Estimates for ideal, clean interfaces

Pnma LaScO3(100) on F-43m InP(110) was studied in surrogate r²SCAN+rVV10, where its work of separation equals 1.33 J/m2. Within surrogate r²SCAN+rVV10, a film of Na(110) on AlGaN₂(100) [wurtzite (11-20)] (remark: this method failed a lab check: work of separation) is found to have a work of separation of 0.94 J/m2. a film of Cu(111) on Ru₂B₃(10-10) was studied in surrogate r²SCAN+rVV10, where its work of separation equals 3.64 J/m2. R-3m Tl2O(0001) on I4/mmm Ba3In2O6(001) was studied in surrogate r²SCAN+rVV10, where its work of separation equals 0.42 J/m2. Within surrogate r²SCAN+rVV10, a film of MnPt(110) on HfH₂(101) is found to have a work of separation of 3.05 J/m2. Within surrogate r²SCAN+rVV10, a film of MnPt(001) on Bi(0001) is found to have a work of separation of 1.67 J/m2. a film of AlAs(111)A on AgCuS(001) was studied in surrogate r²SCAN+rVV10, where its work of separation equals 2.07 J/m2. Within surrogate r²SCAN+rVV10, a film of TbHg(100) on ThS₂(011) (remark: this method failed a lab check: work of separation) is found to have a work of separation of 2.14 J/m2. Within surrogate r²SCAN+rVV10, a film of HfC(100) on Cu₂ZnSiTe₄(001) (remark: this method failed a lab check: work of separation) is found to have a work of separation of 1.02 J/m2. Within surrogate r²SCAN+rVV10, Sr-terminated SrZrO₃(101) (orthorhombic perovskite type) with a Pd(001) overlayer (remark: this method failed a lab check: a work of adhesion's change between two substrates) is found to have a work of separation of 1.27 J/m2. Pnma Cr3C2(001) on P63/mmc Ru(10-11) was studied in surrogate r²SCAN+rVV10, where its work of separation equals 5.48 J/m2. a film of Rb₂Se(111) on AuBr(001) was studied in surrogate r²SCAN+rVV10, where its work of separation equals 0.24 J/m2. a film of PdGa(110) on LiZnN(110) was studied in surrogate r²SCAN+rVV10 (remark: this method failed a lab check: work of separation), where its work of separation equals 2.03 J/m2. Within surrogate r²SCAN+rVV10, Im-3m Nb(111) on Fm-3m Rh(111) is found to have a work of separation of 4.87 J/m2. Within surrogate r²SCAN+rVV10, a film of LaZn(110) on HfMo₂(110) is found to have a work of separation of 3.3 J/m2. Within surrogate r²SCAN+rVV10, P21212 Pd7Se4(010) on Cmcm SrSn(010) is found to have a work of separation of 1.87 J/m2. Immm V3B4(112) on Pnma PtSi(100) was studied in surrogate r²SCAN+rVV10, where its work of separation equals 3.08 J/m2. a film of PdF₄(010) on monoclinic Al₂O₃(100) was studied in surrogate r²SCAN+rVV10, where its work of separation equals 0.55 J/m2. a film of Ti₃Al(0001) on Sr(0001) was studied in surrogate r²SCAN+rVV10, where its work of separation equals 1.94 J/m2. a film of ZrB₁₂(111) on Tc(10-11) was studied in surrogate r²SCAN+rVV10, where its work of separation equals 6.08 J/m2. Mg-terminated MgB₂(0001) (aluminium diboride type) with an Ag(001) overlayer was studied in surrogate r²SCAN+rVV10 (remark: this method has passed no lab check, and failed one on pairs that react), where its work of separation equals 2.29 J/m2. a film of Ni(111) on WC(11-20) was studied in surrogate r²SCAN+rVV10, where its work of separation equals 4.31 J/m2. a film of FeNi(100) on Mo₅Si₃(100) was studied in surrogate r²SCAN+rVV10, where its work of separation equals 4.8 J/m2. Within surrogate r²SCAN+rVV10, a film of cubic La(111) on TaAs(101) is found to have a work of separation of 3.08 J/m2.